* orthorhombic CuCeOsO5 (space group P212121): ML-r²SCAN and HSE06 longitudinal piezoelectric g constant maximised over direction 10 mV m/N
* rhombohedral Sn3(AsO4)F3 (space group R3): ML-r2SCAN meta-GGA longitudinal piezoelectric g constant maximised over direction 299 mV m/N
* trigonal BaMgCdBi2 (space group P3m1): ML-r²SCAN+rVV10 and r²SCAN longitudinal piezoelectric g constant maximised over direction 25 mV m/N
* Y2TeO4(TiO4) (space group I-4m2): ML-r2SCAN meta-GGA longitudinal piezoelectric g constant maximised over direction 12 mV m/N
* rhombohedral BaAl2Sb2O7 (space group R32): ML-r2SCAN meta-GGA longitudinal piezoelectric g constant maximised over direction 49 mV m/N
* hexagonal K6HgS4 (space group P63mc): ML-r2SCAN meta-GGA longitudinal piezoelectric g constant maximised over direction 303 mV m/N
* BaNb2N4 (space group Cc): ML-r2SCAN meta-GGA longitudinal piezoelectric g constant maximised over direction 301 mV m/N
* Cs2Dy10SiTe3S16 (space group Cm): ML-r2SCAN meta-GGA longitudinal piezoelectric g constant maximised over direction 58 mV m/N
* orthorhombic lithium ozonide (space group Imm2): ML-r²SCAN and HSE06 longitudinal piezoelectric g constant maximised over direction 127 mV m/N
* monoclinic Be2Si2As3P (space group C2): ML-r2SCAN meta-GGA longitudinal piezoelectric g constant maximised over direction 14 mV m/N
* erbium pyrogermanate (Er2Ge2O7): ML-r²SCAN and HSE06 longitudinal piezoelectric g constant maximised over direction 0 mV m/N
* trigonal Y6B2SiS14 (space group P3): ML-r2SCAN meta-GGA longitudinal piezoelectric g constant maximised over direction 162 mV m/N
* tetragonal Ag2MgSnSe4 (space group I-42m): ML-r2SCAN meta-GGA longitudinal piezoelectric g constant maximised over direction 79 mV m/N
* hexagonal BaMg3DyGaO7 (space group P63mc): ML-r2SCAN meta-GGA longitudinal piezoelectric g constant maximised over direction 66 mV m/N
* triclinic DyHf4O9 (space group P1): ML-r²SCAN and PBEsol+U longitudinal piezoelectric g constant maximised over direction 40 mV m/N
* Zn3S2Se (space group Cc): ML-r²SCAN+rVV10 and r²SCAN longitudinal piezoelectric g constant maximised over direction 11 mV m/N
* trigonal SrMgTeO6 (space group P312): ML-r²SCAN+U longitudinal piezoelectric g constant maximised over direction 34 mV m/N
* Mg4OBr6 (space group P422): ML-r²SCAN+rVV10 and r²SCAN longitudinal piezoelectric g constant maximised over direction 6 mV m/N
* triclinic Ta2Ge2O7 (space group P1): ML-r²SCAN and HSE06 longitudinal piezoelectric g constant maximised over direction 69 mV m/N
* Mg2AlRhO5 (space group I-4m2): ML-r2SCAN meta-GGA longitudinal piezoelectric g constant maximised over direction 32 mV m/N
* tetragonal tellurium disulfide (space group P-4m2): ML-r²SCAN+rVV10 and r²SCAN longitudinal piezoelectric g constant maximised over direction 271 mV m/N
* tetragonal CuMg2GaSe4 (space group I-42m): ML-r²SCAN+rVV10 and r²SCAN longitudinal piezoelectric g constant maximised over direction 40 mV m/N
* Sb2O(SO4)2 (space group P41212): ML-r2SCAN meta-GGA longitudinal piezoelectric g constant maximised over direction 12 mV m/N
* tetragonal Hg2SnGeP4 (space group I-4): ML-r2SCAN meta-GGA longitudinal piezoelectric g constant maximised over direction 6 mV m/N
* monoclinic Ga4Te9S6 (space group P21): ML-r²SCAN+rVV10 and r²SCAN longitudinal piezoelectric g constant maximised over direction 104 mV m/N
* monoclinic Ga10Si2O19 (space group Pm): ML-r2SCAN meta-GGA longitudinal piezoelectric g constant maximised over direction 70 mV m/N
* monoclinic BaGa2I2O7 (space group Cm): ML-r2SCAN meta-GGA longitudinal piezoelectric g constant maximised over direction 215 mV m/N
* orthorhombic Ag2MnGeS4 (space group Cmm2): ML-r²SCAN and PBEsol+U longitudinal piezoelectric g constant maximised over direction 87 mV m/N
* AmAsO3 (space group R3m): ML-r2SCAN meta-GGA longitudinal piezoelectric g constant maximised over direction 154 mV m/N
* rhombohedral SrGa2Bi2O7 (space group R32): ML-r2SCAN meta-GGA longitudinal piezoelectric g constant maximised over direction 22 mV m/N
* rhombohedral CdGa4As4S (space group R3m): ML-r2SCAN meta-GGA longitudinal piezoelectric g constant maximised over direction 12 mV m/N
* tetragonal zinc silicon diarsenide (space group I-42d): ML-r2SCAN meta-GGA longitudinal piezoelectric g constant maximised over direction 8 mV m/N